Estimates, from a fitted model

Columns: ML-estimated energy of formation [eV/atom]; ML-estimated melting point [K]; ML-estimated mean atomic volume [Å³]; ML-estimated Debye temperature [K]; ML-estimated Young modulus [GPa]
SbAu2 = -0.02, 878, 20.0, 170, 70
Er₄Ti₄Al₄Ga₂O₂₃ = -3.35, 1856, 11.16, 550, 230
Ce₀.₄La₁.₆C₂.₉₃₁ = -0.37, 1950, 17.10, 320, 110
Mo₂SeO₂ = -1.42, 1529, 13.98, 330, 150
Zr₀.₉Ge₀.₁Ni₅ = -0.36, 1639, 12.37, 420, 230
Pd₂CuB = -0.25, 1331, 11.81, 320, 160
Mo2FeCo = -0.01, 1679, 13.33, 400, 240
Gd3Ir = -0.54, 1435, 27.1, 160, 57
Tl₄CdBr₆ = -0.93, 617, 31.9, 110, 21
Sm2TiSnO6 = -3.19, 1754, 13.65, 380, 150
K₀.₀₇Cs₀.₉₃Cl = -2.30, 886, 36.2, 170, 23
Cl₂H₄S₃ = -0.23, 238, 17.29, 200, 12
ErAl₅Au₃ = -0.57, 1425, 17.84, 300, 140
Fe₅Rh = -0.05, 1644, 12.50, 400, 190
GeIN = -0.12, 935, 24.7, 220, 50
NaH₂ClO = -1.46, 581, 13.69, 330, 30